Machine-learned estimates follow: all values approximate what the named method would give, and none is a calculation or measurement. Some random noise has been added.

Checked the ML-estimated DFT-r2SCAN interfacial work of separation for an interface holding Ti at 7.2 atoms per nm² between Ir(111) and ZnGa2O4(001) (remark: not checked against measurements) and got 2.91 J m⁻².
The table lists the ML-estimated DFT-r2SCAN relaxed interfacial work of separation for the Cu(111)/α-cristobalite-type SiO2(101) boundary decorated with F at a coverage of 0.44 ML (remark: not checked against measurements) as 0.4 J m⁻².
We report the ML-estimated r2SCAN+rVV10 work of separation after relaxation for an overlayer of Ru(0001) on Sr-terminated SrSnO3(010) with Cr at a dose of 1.2e15 cm^-2 at the buried interface (remark: this method failed a lab check: a work of adhesion's change between two substrates) as about 1.9 J m⁻².
Estimated work of separation (relaxed separated slabs minus the joined interface, per unit area, with the impurity on its preferred side) for the CuAu(101)/LiF(001) interface after the addition of Mn impurities at 1.3e15 cm⁻² (remark: not checked against measurements) (ML-estimated DFT-r2SCAN): about 0.9 J m⁻².
At the ML-estimated DFT-r2SCAN level, the work of separation (relaxed separated slabs minus the joined interface, per unit area, with the impurity on its preferred side) for Pb(001) on Mo2C(101) with 8.6 atoms/nm² of B trapped beneath the film (remark: not checked against measurements) is about 0.6 J m⁻².
The work of separation that ML-estimated r2SCAN+rVV10 assigns to TiN(001)/LaAlO3(11-20) with O at a dose of 8.7e14 cm^-2 between film and substrate (remark: this method failed a lab check: a work of adhesion's change between two substrates) is about 1.7 J m⁻².
What does ML-estimated DFT-r2SCAN give for the impurity-modified work of separation of the Ag(111)/C49-type TiSi2(001) boundary decorated with B at a coverage of 2/3 ML (remark: not checked against measurements)? 1.4 J m⁻².
For MoB2(01-12) covered first with B at 4.6 atoms per nm² and then with CoAl(110) (remark: this method has passed no lab check, and failed one on pairs that react), the work of separation after relaxation expected from ML-estimated r2SCAN+rVV10 is about 3.7 J m⁻².
The ML-estimated r2SCAN+rVV10 prediction for the impurity-modified work of separation of Nb(110) on corundum-type Al2O3(11-20) with Cl at an areal density of 5.6 nm^-2 between them (remark: this method failed a lab check: a work of adhesion's change between two substrates) is 0.6 J m⁻².
Question: For Pt3Sn(111) on Pd-terminated PdCoO2(0001) with Mn at a dose of 7.9e14 cm^-2 where the two meet (remark: this method has passed no lab check, and failed one on pairs that react), what is the work of separation after relaxation in ML-estimated r2SCAN+rVV10? Answer: 4.52 J m⁻².
In this work, the work of separation for Pt(111) in contact with MgO(110) across an interface containing B at a coverage of 0.62 ML (remark: not checked against measurements) at the ML-estimated DFT-r2SCAN level is about 2.5 J m⁻².
Going by ML-estimated DFT-r2SCAN, the relaxed film-substrate work of separation for the Au(111)/WO3(001) boundary decorated with H impurities at 2.8e14 cm⁻² (remark: not checked against measurements) should be about 0.14 J m⁻².
